Task: estimate the ML-r2SCAN+U result for a (211) slab of cubic Cs2KRhF6 (cesium potassium rhodium fluoride) [Fm-3m] (from the bulk band edges).
Answer: ionization energy 5.5 eV

Q: What does ML-r2SCAN+rVV10 give for a (100) slab of monoclinic InAl2As3 (indium aluminum arsenide) [Cc] (from the bulk band edges)?
A: The ionization energy is 5.5 eV.

Q: What does ML-r2SCAN+rVV10 give for a (11-3) slab of monoclinic Bi2AsTe2 [C2/m] (from the bulk band edges)?
A: The ionization energy is 4.8 eV.

Q: What does ML-r2SCAN+rVV10 give for a (011) slab of orthorhombic BaGa2Te4 (barium gallium telluride) [Cccm] (from the bulk band edges)?
A: The ionization energy is 5.6 eV.

Q: What does ML-r2SCAN meta-GGA give for a (0001) slab of rhombohedral MgIrF6 (magnesium iridium fluoride) [R-3] (from the bulk band edges)?
A: The ionization energy is 8.2 eV.

Task: estimate the ML-r2SCAN meta-GGA result for the (001) surface of CrCuO2 [Pnma] (from the bulk band edges).
Answer: ionization energy 4.9 eV

Task: estimate the ML-HSE06 hybrid DFT result for the (112) surface of BaPr2SrO5 [I4/mcm] (from the bulk band edges) (remark: 4f levels left out).
Answer: ionization energy 4.7 eV

Task: estimate the ML-HSE06 hybrid DFT result for a (101) slab of triclinic Sr3Ga2O6 (strontium gallium oxide) [P-1] (from the bulk band edges).
Answer: ionization energy 5.8 eV